# Values estimated by a neural network for possibly hypothetical materials (not simulated directly)

Task: estimate the ML-DD-RSH-CAM with spin-orbit coupling result for Li₄Zr₂Se₃S₃ in P2₁.
Answer: predicted band gap Eg 2.3 eV

Q: What does ML-HSE06 give for La5AgBi3 in P63/mcm?
A: The predicted band gap Eg is 0.0 eV.

Task: estimate the ML-HSE06 result for SrIn₂N₂ in R3̄m.
Answer: predicted band gap Eg 1.1 eV

Task: estimate the ML-HSE06 result for Co₈P₇Ru₈NO₄₈ in Cc.
Answer: predicted band gap Eg 1.4 eV

Task: estimate the ML-HSE06 result for BiGeBO₅ in P3₁.
Answer: predicted band gap Eg 5.0 eV

Q: What does ML-DD-r²SCANH with spin-orbit coupling give for CsHgGaTe₃ in C2/c?
A: The predicted band gap Eg is 1.7 eV.

Q: What does ML-HSE06 give for C₈H₁₀Br₂N₆O₄S in C2/c?
A: The predicted band gap Eg is 4.1 eV.

Q: What does ML-HSE06 give for Li₈ZrW₆N₁₂ in C2/m?
A: The predicted band gap Eg is 1.1 eV.

Q: What does ML-HSE06 give for Ge₁₂H₁₂CoS in C2?
A: The predicted band gap Eg is 1.5 eV.

Task: estimate the ML-HSE06 result for RbLi(NO₃)₂ in P2₁2₁2₁.
Answer: predicted band gap Eg 5.6 eV

Q: What does ML-HSE06 give for LiCoInF6 in P-31c?
A: The predicted band gap Eg is 4.3 eV.

Task: estimate the ML-HSE06 result for GeS₂ in P2₁/c.
Answer: predicted band gap Eg 3.5 eV